Surrogate-model predictions

{"formula": "monoclinic HfO2", "sg": "P21/c", "case": "substitutional P on the Hf site adjacent to one Li atom in an interstitial position", "xc": "estimated HSE06", "remark": "shallow levels aren't counted", "depth of the 0/-2 level below the CBM [eV]": 1.09}
{"formula": "wurtzite GaN", "case": "Y on Ga's site next to Zn on Ga's site", "xc": "ML-estimated HSE06", "binding energy (positive if they attract) (Y_Ga(0) + Zn_Ga(0) → Y_Ga–Zn_Ga(0)) [eV]": 0.12}
{"formula": "ZnO", "sg": "P63mc", "case": "La substituting Zn and migrating via a Zn vacancy, q = -1, wurtzite", "xc": "estimated r2SCAN", "hopping barrier for long-range diffusion [eV]": 1.6}
{"formula": "4H-SiC", "case": "complex of Be at a site normally held by Si and Au at a site normally held by C at nearest-neighbour separation", "xc": "surrogate HSE06", "remark": "shallow levels aren't counted", "position of the 0/-1 level above the VBM [eV]": 1.24}